Learned estimates of DFT results for real and hypothetical materials

At the ML-r2SCAN+rVV10 level, SrLaSc4Ru2 (Cmcm) shows a spectral width of the indefinite-permittivity range of 0.000 eV.